1. P-62m TaN(10-10) on Pca21 ZrO2(210): ML-r²SCAN+rVV10 with HSE06 band edges (remark: this method failed a lab check) barrier height ΦBp 4.33 eV
2. orthorhombic Ca2Ge (100) covered by hexagonal Co (10-10): ML-r²SCAN+rVV10 with HSE06 band edges (remark: this method failed a lab check) barrier height ΦBp 0.40 eV
3. cubic Na2Se (110) covered by cubic MgPd (111), coincidence cell 3: ML-r²SCAN+rVV10 with HSE06 band edges (remark: this method failed a lab check) barrier height ΦBp 2.41 eV
4. orthorhombic Sr3P4 (010) covered by cubic ScAl3 (100): ML-r²SCAN+rVV10 with HSE06 band edges (remark: this method failed a lab check) barrier height ΦBp 0.97 eV
5. hexagonal MoTe2 (0001) covered by hexagonal LaZn5 (11-21): ML-r²SCAN+rVV10 with HSE06 band edges (remark: this method failed a lab check) barrier height ΦBp 0.90 eV
6. trigonal ZrS2 (0001) covered by tetragonal V8N (100): ML-r²SCAN+rVV10 with HSE06 band edges (remark: this method failed a lab check) barrier height ΦBp 1.45 eV
7. monoclinic YTaO4 (001) covered by cubic TiN (100): ML-r²SCAN+rVV10 with HSE06 band edges (remark: this method failed a lab check) barrier height ΦBp 4.89 eV
8. cubic BeS (110) covered by cubic SrPd2 (110): ML-r²SCAN+rVV10 with HSE06 band edges (remark: this method failed a lab check) barrier height ΦBp 2.48 eV